Neural-network predictions for materials that may not exist (not simulated directly).

Task: estimate the ML-r²SCAN result for La3Zn7 (space group Cmmm) (remark: without LO-TO splitting).
Answer: highest zone-center phonon frequency 189 cm⁻¹

Task: estimate the ML-r2SCAN+rVV10 result for SiO2 (100) [P4_12_12]/trigonal BaMg2As2 (0001), lattice match 2 (remark: this method failed a lab check).
Answer: work of separation 2.16 J/m²

Task: estimate the ML-r²SCAN result for Ba4Sr3La2Ag9 (space group P4/mmm).
Answer: plasma frequency 3.63 eV

Task: estimate the ML-r²SCAN result for a dilute Ge solute in Cu (space group P6/mmm).
Answer: heat of solution from its element 0.05 eV

Q: What does ML-HSE give for the V_Sb defect in SrGa2Sb2 (space group P2/m, monoclinic) (remark: further charges may be stable)?
A: The transition level above valence band (0/-1) is 0.06 eV.

Task: estimate the ML-r2SCAN+rVV10 result for amorphous Zr55Al32Au13 oxynitride with 50% N (remark: a learned potential made the glass).
Answer: formation energy -2.35 eV/atom

Task: estimate the ML-r²SCAN result for the (111) surface of Co5Te6Pt10 (space group Pm-3m).
Answer: surface energy 0.66 J/m²

Q: What does ML-r²SCAN give for the (120) Cu2MgSiS4 surface (space group Pmn2_1, orthorhombic) (from the bulk band edges)?
A: The ionization potential is 5.08 eV.

Task: estimate the ML-r²SCAN result for LiInF4 (space group P2/c, monoclinic).
Answer: static dielectric constant 7.2

Q: What does ML-r2SCAN+U give for the (100) Sr5Mn2O9 surface (space group C2/m, monoclinic) (from the bulk band edges)?
A: The ionization potential is 3.52 eV.

Q: What does ML-r2SCAN+rVV10 give for B2 VTc (110)/cubic Si (100), lattice match 2 (remark: this method failed a lab check)?
A: The work of separation is 3.76 J/m².

Q: What does ML-r²SCAN give for Re solute in Cu at 700 K?
A: The free energy of segregation to grain boundaries is -0.26 eV.

Q: What does ML-r2SCAN with HSE06 band edges give for Ru on 6H-SiC(000-1) (remark: this method failed a lab check)?
A: The electron barrier is 1.06 eV.

Task: estimate the ML-r2SCAN+rVV10 result for NH4La(C2O4)(CrO4)·H2O (space group P2_1/c, monoclinic).
Answer: mean electron effective mass 16.1 electron masses

Task: estimate the ML-r²SCAN result for hafnium zirconium oxynitride glass (Hf0.65Zr0.35O1.53N0.313) (remark: a learned potential made the glass).
Answer: static dielectric constant 23.2

Q: What does ML-r²SCAN give for Mg2Si7O16 (space group P-4b2, tetragonal)?
A: The electronic permittivity is 2.25.

Task: estimate the ML-r²SCAN result for NaAc2US6 (space group P2_1/c, monoclinic) (remark: without LO-TO splitting).
Answer: highest zone-center phonon frequency 340 cm⁻¹

Q: What does ML-HSE06+SOC give for an In0.5625Al0.125Ga0.3125As/Zn0.125Cd0.5Mg0.375S0.9375Se0.0625 heterostructure, coherently strained to (001)-oriented GaSb (remark: this method failed a lab check)?
A: The electron barrier from the first layer into the second is 0.55 eV.

Task: estimate the ML-r2SCAN+rVV10 with HSE06 band edges result for the Mn_i defect in CdMn2S3 (space group Cc, monoclinic) (remark: further charges may be stable).
Answer: transition level above valence band (+1/0) 2.59 eV

Task: estimate the ML-r²SCAN result for Y6GaNi3Ag4 (space group Cm).
Answer: formation energy -0.37 eV per atom

Task: estimate the ML-r²SCAN result for La2Ni3RhGe4 (space group Cm, monoclinic).
Answer: formation energy -0.75 eV per atom

Q: What does ML-PBEsol+SOC give for SrPtAs (space group P6_3/mmc, hexagonal)?
A: The resistivity at 300 K is 49 μΩ cm.

Q: What does ML-r2SCAN+rVV10 give for La0.6Ta0.33Hf0.07O1.87 glass (remark: a learned potential made the glass)?
A: The Young's modulus is 88 GPa.

Task: estimate the ML-GGA-PBEsol result for CaAlGe3 (space group P4/nmm, tetragonal).
Answer: estimated band gap 0.00 eV

Q: What does ML-r2SCAN+rVV10 give for Tc3Ag8IrCl24 (space group R-3, rhombohedral)?
A: The hole mass is 4.7 m_e.

Task: estimate the ML-r2SCAN+rVV10 result for the (10-11) Mn2VS3 surface (space group P-6m2, hexagonal) (from the bulk band edges).
Answer: ionization potential 4.65 eV

Task: estimate the ML-r2SCAN+rVV10 result for a stack of two Tb2CCl2 monolayers (remark: this method failed a lab check).
Answer: work of separation 0.224 J/m²

Task: estimate the ML-r2SCAN+rVV10 and PBEsol+U result for Sc6Sn3Te8Se4 (space group Fd-3m).
Answer: electronic permittivity 16.7

Q: What does ML-r²SCAN give for Al3Si2P3 (space group R3m, rhombohedral)?
A: The estimated band gap is 1.11 eV.

Q: What does ML-r2SCAN+rVV10 give for Ba8Sb5I (space group I-4, tetragonal)?
A: The hole mass is 0.73 m_e.

Q: What does ML-r2SCAN with HSE06 band edges give for P on Mg's site in Mg2ZnP2 (space group P3m1) (remark: further charges may be stable)?
A: The transition level above valence band (+1/0) is 0.91 eV.

Task: estimate the ML-r2SCAN+rVV10 result for the (10-14) GeY4Se7 surface (space group P-3m1, trigonal).
Answer: surface energy 0.53 J/m²